Neural-network predictions.

Calculations on a KNbO3/LaxBi1−xGaO3 (x = 0.5) heterostructure (substrate: LaScO3(001)) with an ML model of a dielectric-dependent hybrid with spin–orbit coupling (remark: this method failed a lab check) yield a valence band step from the second layer to the first layer of -0.32 eV.
Calculations on a CaHfO3/AgTaO3 heterostructure (substrate: BaSnO3(001)) with an ML model of a dielectric-dependent hybrid with spin–orbit coupling (remark: this method failed a lab check) yield a valence band step from the second layer to the first layer of -0.90 eV.